Machine-learning estimates, not calculations

Calculations on La(111) on WSi-ended W5Si3(110) (W5Si3 structure) with ML-r2SCAN+rVV10 (remark: this method has passed no lab check, and failed one on pairs that react) yield a W_sep of 3.01 J m⁻².

With ML-r2SCAN+rVV10, we obtain for the iridium oxide (100) (rutile type)–strontium(111) interface (remark: this method has passed no lab check, and failed one on pairs that react) a W_sep of 3.93 J m⁻².